Approximate values from a learned model for materials that may not exist

Formula & Method & Remark & Static dielectric constant \\
\hline
amorphous (HfO$_{2}$)$_{0.757}$(Y$_{2}$O$_{3}$)$_{0.13}$(SrO)$_{0.113}$ & ML-DFT-r2SCAN & a learned potential made the glass & 18.2 \\
amorphous (Ga$_{2}$O$_{3}$)$_{0.235}$(HfO$_{2}$)$_{0.444}$(MgO)$_{0.321}$ & ML-DFT-r2SCAN & a learned potential made the glass & 14.2 \\
amorphous (Nb$_{2}$O$_{5}$)$_{0.887}$(GeO$_{2}$)$_{0.113}$ & ML-DFT-r2SCAN & a learned potential made the glass & 22.7 \\
amorphous N44Si44P12 oxide & ML-DFT-r2SCAN & a learned potential made the glass & 5.50 \\
amorphous In$_{4}$Ge$_{25}$Te$_{71}$ (at.%) & ML-DFT-r2SCAN & a learned potential made the glass & 28.3 \\
amorphous (SiO$_{2}$)$_{0.788}$(La$_{2}$O$_{3}$)$_{0.085}$(Al$_{2}$O$_{3}$)$_{0.067}$(P$_{2}$O$_{5}$)$_{0.061}$ & ML-DFT-r2SCAN & a learned potential made the glass & 6.34 \\
amorphous (TiO$_{2}$)$_{0.795}$(Sc$_{2}$O$_{3}$)$_{0.205}$ & ML-DFT-r2SCAN & a learned potential made the glass & 27.7 \\
amorphous (MgO)$_{0.523}$(TiO$_{2}$)$_{0.318}$(SiO$_{2}$)$_{0.133}$(La$_{2}$O$_{3}$)$_{0.026}$ & ML-DFT-r2SCAN & a learned potential made the glass & 14.6 \\
amorphous Zn59S36Sn5 oxide & ML-DFT-r2SCAN & a learned potential made the glass & 9.2 \\
amorphous Ba$_{28}$C$_{12}$N$_{60}$ (at.%, density 2.818 g/cm³) & ML-DFT-r2SCAN & a learned potential made the glass & 14.9 \\
amorphous Co54La46 oxide & ML-DFT-r2SCAN & a learned potential made the glass & 19.7 \\
amorphous La$_{0.85}$Si$_{0.15}$O$_{1.107}$N$_{0.312}$ & ML-DFT-r2SCAN & a learned potential made the glass & 25.8 \\
amorphous La$_{0.73}$B$_{0.27}$O$_{1.306}$N$_{0.129}$ & ML-DFT-r2SCAN & a learned potential made the glass & 22.2 \\
amorphous Al53Hf36Ti11 oxide & ML-DFT-r2SCAN & a learned potential made the glass & 14.2 \\
amorphous Ta$_{26}$Ge$_{31}$S$_{43}$ (at.%) & ML-DFT-r2SCAN & a learned potential made the glass & 18.3 \\
amorphous Y$_{16}$Si$_{34}$C$_{12}$H$_{38}$ (at.%, density 2.040 g/cm³) & ML-DFT-r2SCAN & a learned potential made the glass & 14.1 \\
amorphous (Ta$_{2}$O$_{5}$)$_{0.65}$(Bi$_{2}$O$_{3}$)$_{0.35}$ & ML-DFT-r2SCAN & a learned potential made the glass & 23.6 \\
amorphous (MgO)$_{0.82}$(ZrO$_{2}$)$_{0.18}$ & ML-DFT-r2SCAN & a learned potential made the glass & 13.2 \\
amorphous (SrO)$_{0.64}$(WO$_{3}$)$_{0.36}$ & ML-DFT-r2SCAN & a learned potential made the glass & 11.2 \\
amorphous Cu48Nb38Zr14 oxide & ML-DFT-r2SCAN & a learned potential made the glass & 20.7 \\
amorphous (SiO$_{2}$)$_{0.597}$(HfO$_{2}$)$_{0.356}$(Al$_{2}$O$_{3}$)$_{0.047}$ & ML-DFT-r2SCAN & a learned potential made the glass & 7.38 \\
amorphous Si$_{0.63}$Ca$_{0.32}$Y$_{0.05}$O$_{1.464}$N$_{0.127}$ & ML-DFT-r2SCAN & a learned potential made the glass & 8.0 \\
amorphous (La$_{2}$O$_{3}$)$_{0.408}$(TiO$_{2}$)$_{0.394}$(SiO$_{2}$)$_{0.197}$ & ML-DFT-r2SCAN & a learned potential made the glass & 21.4 \\
amorphous Ti57Pb38Ba5 oxide & ML-DFT-r2SCAN & a learned potential made the glass & 26.2 \\